Machine-learning estimates, not calculations

ML-predicted r²SCAN+rVV10 predicts that the ErMg(100)/Ta(110) interface has an interfacial work of separation of 3 J/m^2.
ML-predicted r²SCAN+rVV10 predicts that P21/c Pd7Se2(001) on P63/mmc WS2(0001) (remark: this method failed a lab check: work of separation) has an interfacial work of separation of 0.6 J/m^2.